| compound | space group | system | method | result |
|---|---|---|---|---|
| Au$_2$PbCl$_8$ | I422 | (4 1 1)-oriented surface, from the bulk band edges | ML-r2SCAN+rVV10 | ionization energy 7.77 eV |
| Ba$_4$As$_2$O(110) on top of NaBiO$_3$(0001) | - | - | ML-r2SCAN+rVV10 with HSE06 band edges | valence offset (film less substrate) 3.20 eV |